Surrogate-model predictions for known or invented materials:

1. orthorhombic Rb3InAs2 (Ibam), As-site vacancy: ML-DD-RSH-CAM (remark: further charges may be stable) (+/0) level relative to the valence band maximum 1.27 eV
2. monoclinic HSr2O2 (C2/m), Sr-site vacancy: ML-DD-RSH-CAM (remark: further charges may be stable) (+/0) level relative to the valence band maximum 1.58 eV